Approximate values: calculated results with some random noise added.

The approximate HSE06 result for the E<sub>b</sub> (neutral defects, energy cost of separating the pair) of a W vacancy defect neighboring a substitutional O impurity at the S site in 2H-WS<sub>2</sub> is about 0.83 eV.
Result for Sn on Hf's site next to interstitial H in monoclinic HfO2 (P21/c), approximate HSE06 level, E<sub>b</sub> (neutral defects, energy cost of separating the pair): about 1.04 eV.
When a substitutional N impurity at the O site neighboring a substitutional Ga impurity at the Si site in low quartz (SiO<sub>2</sub>) is treated with approximate HSE06, the E<sub>b</sub> (neutral defects, energy cost of separating the pair) is about 1.53 eV.
Next is Ca on Ga's site next to Zn on Ga's site in beta-Ga2O3 (C2/m), where approximate HSE06 puts the E<sub>b</sub> (neutral defects, energy cost of separating the pair) at 0.37 eV.
We consider an O vacancy defect neighboring a substitutional As impurity at the Si site in alpha-quartz SiO<sub>2</sub>, for which the approximate HSE06 E<sub>b</sub> (neutral defects, energy cost of separating the pair) is 1.83 eV.
With approximate HSE06, the E<sub>b</sub> (neutral defects, energy cost of separating the pair) for S on a lattice site neighboring S on a lattice site in Ge is about 0.83 eV.
